Output of a DFT surrogate for real and hypothetical materials (not first-principles results).

Calculations on TiCu4SnSe6 (I4) with ML-r²SCAN+rVV10 yield an isotopically pure average lattice thermal conductivity at 300 K (r2SCAN, BTE) of 1.27 W/m·K.
With ML-r²SCAN, we obtain for RbZr$_{2}$(NbO$_{4}$)$_{3}$ (R-3c) (T/K = 300) a phonon thermal conductivity of the isotopically pure crystal of 1.28 W/m·K.